Machine-learning estimates, not calculations

- orthorhombic CrB (010) covered by β-Ta2N (11-2-1): ML-r2SCAN+rVV10 work of separation 5.99 J m-2
- tetragonal Cu2CdSnS4 (001) covered by tetragonal Cr5B3 (001): ML-r2SCAN+rVV10 (remark: this method failed a lab check: work of separation) work of separation 3.41 J m-2
- cubic BeS (100) covered by tetragonal Si3Ge (110) [diamond structure (100)]: ML-r2SCAN+rVV10 work of separation 0.98 J m-2
- tetragonal Bi2O2Te (112) covered by tetragonal TiSb2 (101): ML-r2SCAN+rVV10 (remark: this method failed a lab check: work of separation) work of separation 0.93 J m-2